Estimates, from a fitted model

Columns: ML-estimated band-gap energy [eV]; ML-estimated thermal conductivity κ [W/m·K]; ML-estimated atomic volume [Å^3]
Ba3Ti2SnS9 | 0.76, 0.41, 24
Rb2SeBr6 | 2.05, 0.56, 32
BaH4N2 | 3.70, 2.6, 12.3
Be0.2Zn0.8O | 3.88, 14, 10.8
Sr3Fe2O5I2 | 1.84, 3.3, 18.2
Ca2MgSi0.5Ti1.5O7 | 3.81, 2.1, 11.5
Sr2Pb3O8 [P63mc, #186] | 2.12, 2.1, 15.3
CdIn2Se2S2 | 1.93, 2.4, 26
Na2AgP | 1.24, 1.5, 22
MnAl2SnSe5 | 2.08, 1.2, 26
holmium oxybromide | 5.61, 3.4, 19.9
TmBa2NbO6 | 3.79, 3.2, 14.8
TiSeO | 0.51, 4.2, 17.2
Pb0.92Sn0.08Cl2 | 4.15, 0.52, 26
EuAs3S3Cl5 | 2.33, 0.9, 26
KFeTe2O6 | 2.57, 1.8, 15.6
InPb3S4F | 1.50, 0.77, 24
Zn3In2TeSe5 | 1.90, 2.0, 26
Tl18GeI12O5 | 2.01, 0.33, 33
In6S6.86Se0.14 | 1.00, 1.1, 23
H10HgB4S2 | 4.37, 2.0, 11.8
FeCl1.96Br0.04 | 3.78, 2.4, 22
K2.61Rb0.39Bi2Cl9 | 3.15, 0.42, 30
Hg0.9Zn0.1Cd3Te4 [P-43m, #215] | 0.83, 1.3, 33